However they are worded, all statements below give machine-learned estimates of the named method's results, not calculations or measurements. Some random noise has been added.

The binding energy E_b (neutral pair from neutral constituents, energy released on pairing) that estimated HSE assigns to Cl on Se's site next to interstitial N in zinc-blende ZnSe (F-43m) is 2.2 eV.
For a hydrogen dopant on an oxygen site paired with a scandium interstitial defect in alpha-quartz SiO₂ (P3₂21, #154), the binding energy (positive if they attract) (between neutral defects) at the estimated HSE level of theory is 2.2 eV.
Q: What is the estimated r²SCAN work of separation (relaxed separated slabs minus the joined interface, per unit area, with the impurity on its preferred side) for an interface holding 4.5 sulfur atoms per square nanometre between In(101) and N-terminated TaN(0001) (tungsten carbide structure) (remark: not checked against measurements)? A: 0.82 J m⁻².
For reference, the estimated HSE association energy (isolated defects minus complex) for neutral pair from neutral constituents for interstitial B next to interstitial vanadium in zinc-blende GaAs (F-43m) is about 2.05 eV.
Density functional theory with estimated r2SCAN+rVV10 puts the relaxed work of separation (cost per unit area of detaching the film, with the impurity on the more favourable face) for the Y(0001)/HfC(001) (rock salt type) stack with 7.5e14 boron atoms per square centimetre between the layers (remark: this method has passed no lab check, and failed one on pairs that react) at 3.1 J m⁻².
